Machine-learning estimates, not calculations

estimated HSE06 predicts that In at a Zr site next to Ta on the Hf site in Hf0.5Zr0.5O2 in hafnia's polar orthorhombic form, with Hf and Zr in alternate (001) planes has a binding energy of the pair in charge state +1 of 0.11 eV. estimated HSE06 gives the nearest-neighbour pair of Ti on the Hf sublattice and the Te_O substitutional defect in ferroelectric orthorhombic HfO2 a binding energy (positive if they attract) (Fermi level at mid-gap) of 1.06 eV. ML-predicted HSE06 predicts that the nearest-neighbour configuration of the F interstitial and S on the O sublattice in α-quartz SiO2 has a binding energy of the +2 complex of 2.76 eV. surrogate HSE06 gives one As atom in place of a host N atom as a nearest neighbour of substitutional Sn on the Al site in wurtzite AlN (P63mc) a charge-conserving binding energy for As_N(+2) + Sn_Al(+1) → As_N–Sn_Al(+3) of -0.9 eV. ML-predicted HSE06 gives one Mg atom in place of a host Si atom and the F_Si substitutional defect side by side in 4H-SiC a binding energy with pair and constituents neutral of 3.53 eV. ML-estimated HSE06 predicts that Al substituting for Ga next to Sc in place of one In atom in InGaZnO4 (P2/m) (an ordered alloy) has a complex binding energy for total charge +1 of 0.01 eV. surrogate HSE06 predicts that a nearest-neighbor pair of a H_i interstitial and Ba on the Ga site in β-Ga2O3 has a pair binding energy at total charge 0 of 0.84 eV. ML-estimated HSE06 gives Li on Al's site next to P on Al's site in θ-Al2O3 (C2/m) a binding energy (positive if they attract) (Li_Al(-2) + P_Al(0) → Li_Al–P_Al(-2)) of 0.38 eV. surrogate HSE06 gives a nearest-neighbor pair of a Co_i interstitial and Al substituting for C in C (Fd-3m) an energy released by the reaction Al_C(-1) + Co_i(0) → Al_C–Co_i(-1) of 0.5 eV. ML-predicted HSE06 gives interstitial Cu next to interstitial Na in α-quartz GeO2 a binding energy (Fermi level at the conduction band's bottom) of 0.67 eV.